Formula & Space group & Functional & Result \\
\hline
Sc6AgB4 & #63 & ML-r2SCAN & reflectivity at 450 nm 41.9 % \\
Nb4RhSbS2 & #10 & ML-r²SCAN+rVV10 & largest principal value of ωp 3.17 eV \\
Fr2ZnSiBr3N4 & I4/mmm & ML-r²SCAN+rVV10 shifted to the HSE06 gap & refractive index at 589 nm (E ⊥ c) 1.94 \\
Rb2KPdF6 & I4/mmm & ML-r²SCAN shifted to the HSE06 gap & direct absorption onset at α = 1 μm⁻¹ 3.37 eV \\